Rough figures, taken from calculations and perturbed at random

approximate HSE06 predicts that a germanium–aluminum defect pair (Ge(Zr)–Al(Zr)) in monoclinic ZrO₂ (remark: the host may rearrange around Al_Zr–Ge_Zr(+2); the host may rearrange around Al_Zr(+1)) has a binding energy (Fermi level at the host's own trapped hole's level, positive if bound) of 0.11 eV.
approximate HSE06 gives a silicon–calcium defect pair (Si(Hf)–Ca(Hf)) in monoclinic HfO₂ (remark: some electrons of Ca_Hf–Si_Hf(-3) may be the host's own) a binding energy ((Ca(Hf)-Si(Hf))³⁻ formed from Ca(Hf)²⁻ + Si(Hf)⁻, positive if bound) of 0.4 eV.
approximate HSE06 gives a zirconium–sulfur defect pair (Zr(Ga)–S(O)) in monoclinic Ga₂O₃ a binding energy ((S(O)-Zr(Ga))³⁺ formed from S(O)²⁺ + Zr(Ga)⁺, positive if bound) of -1.22 eV.
approximate HSE06 predicts that an oxygen–nitrogen defect pair (Oᵢ–N(C)) in 4H-SiC has a binding energy ((N(C)-Oᵢ)⁻ formed from N(C)⁺ + Oᵢ²⁻, positive if bound) of 1.32 eV.
approximate HSE06 gives a zinc–nitrogen defect pair (Zn(Al)–N(O)) in α-Al₂O₃ in R3̄c, No. 167 (remark: N_O–Zn_Al(+4) may not be converged; N_O(+4) may not be converged) a binding energy (E_F at the VBM, positive if bound) of 1.47 eV.
approximate HSE06 predicts that a vacancy–carbon defect pair (Va(Al)–C(N)) in wurtzite AlN (remark: C_N–v_Al can rearrange into a lower defect; v_Al can rearrange into a lower defect) has a binding energy ((C(N)-Va(Al))³⁻ formed from C(N)⁻ + Va(Al)²⁻, positive if bound) of 0.16 eV.
approximate HSE06 gives a vacancy–zirconium defect pair (Va(Si)–Zr(Si)) in α-quartz SiO₂ (remark: Zr_Si–v_Si(-4) can rearrange into a lower defect; Zr_Si–v_Si(-4) has rearranged away from the named sites; Zr_Si–v_Si(-4) may not be converged; Zr_Si–v_Si can rearrange into a lower defect; v_Si(-4) may not be converged) a binding energy ((Zr(Si)-Va(Si))⁴⁻ formed from Zr(Si)⁰ + Va(Si)⁴⁻, positive if bound) of 1.05 eV.
approximate HSE06 predicts that a sulfur–magnesium defect pair (S(C)–Mg(C)) in cubic C in Fd3̄m, No. 227 has a binding energy ((Mg(C)-S(C))²⁻ formed from Mg(C)²⁻ + S(C)⁰, positive if bound) of 1.94 eV.
approximate HSE06 gives a magnesium–lanthanum defect pair (Mg(Hf)–La(Hf)) in monoclinic ZrHfO₄ in Pc, No. 7 (ordered alloy) (remark: the host may rearrange around Mg_Hf(0)) a binding energy ((La(Hf)-Mg(Hf))⁻ formed from La(Hf)⁻ + Mg(Hf)⁰, positive if bound) of 1.29 eV.